Estimates, from a fitted model

Columns: ML-estimated elastic stiffness c_11 [gigapascals]; ML-estimated Debye temperature [K]; ML-estimated thermal conductivity κ [W/(m K)]; ML-estimated average atomic volume [Å³]; ML-estimated highest phonon frequency [cm⁻¹]
LaSb12Pd4: 138 220 5.8 24.7 190
Ta0.76Cr0.24: 313 300 24 16.76 270
Tb2Zr2O7: 311 520 2.0 13.25 770
KInI3Cl: 18.4 110 0.42 40.7 250
W5GeB2 (#140): 508 400 20 12.70 560
CaRh2I8: 27.8 130 0.74 35.5 230
K3LaCd3F12: 99 290 1.1 15.72 460
Zr2P5ClO16: 161 460 3.7 14.89 1300